Estimated by a model fitted to DFT

Compound & Theory & Work of separation [J/m2] \\
\hline
Nb2Se (001) on a NdSe (100) substrate & surrogate r2SCAN+rVV10 & 1.1 \\